Surrogate-model predictions

estimated HSE06 run on baddeleyite-type HfO2, Cd-on-Hf substitution as a nearest neighbour of the In-on-Hf substitution (remark: shallow levels aren't counted) finished: ε(-1/-3) − E_V = 1.55 eV